Compound, Symmetry, Functional, Result
Al3Cr2H6KO14, No. 166, ML-DFT-r2SCAN, electron Frohlich coupling 8.4
magnesium aluminum chromium sulfide (Mg2AlCr3S8), No. 166, ML-DFT-HSE06, refractive index 2.48